crystal	symmetry	case	functional	remark	result
amorphous As25Sb17Se58	-	-	an ML model of a learned potential	-	density 4.6 g/cm³
melt-quenched amorphous Si0.61Y0.22Al0.17O1.8	-	-	ML-r²SCAN+rVV10	a learned potential made the glass	Young's modulus 83 GPa
(100) ScRh5 surface	Cmmm	-	ML-r²SCAN+rVV10	-	surface energy 2.6 J/m²
amorphous Ta21.7Hf8.9O63.8N5.5	-	-	ML-r²SCAN+rVV10	a learned potential made the glass	density 8.4 g/cm³
(111) BiRuS surface	Pc	from the bulk band edges	ML-r²SCAN+rVV10	-	ionization potential 4.7 eV
melt-quenched amorphous germanium tantalum oxynitride (Ge0.63Ta0.37O1.185N0.667)	-	-	ML-HSE06	a learned potential made the glass	predicted gap with tail states 3.3 eV
Mg3HgSb2TeS9	Cm	-	ML-r²SCAN+rVV10	without LO-TO splitting	highest zone-center phonon frequency 381 cm⁻¹
cubic NiAl (110)/rhombohedral AlF3 (01-12) interface	-	-	ML-r²SCAN+rVV10 with HSE06 band edges	this method failed a lab check	electron barrier 2.5 eV
Na2UCuCl6	I4/m	-	ML-r²SCAN+rVV10	-	formation energy -1.9 eV per atom
KV(SO4)2	C2/m	-	ML-r²SCAN+U	-	formation energy -2.0 eV per atom
Sb8Se9S3	P-1	-	ML-HSE06	-	predicted band gap 1.5 eV
a-Si0.7Hf0.3O1.71N0.19/GaN interface	-	-	ML-r²SCAN with hybrid band edges	a learned potential made the glass; this method failed a lab check	electron barrier 3.2 eV
CuRuAl2	Fm-3m	-	ML-PBEsol	-	formation energy -0.5 eV per atom
ScAl3Zn4O10	P21	-	ML-r2SCAN	-	bulk modulus 154 GPa
Hf2Si on GaAs(110)	-	-	ML-r2SCAN	-	interface energy 0.8 J/m²
P3121 BaZnO2(10-10) on I4/mmm Sr2TiO4(001)	-	-	ML-r²SCAN+rVV10	this method failed a lab check	work of separation 1.5 J/m²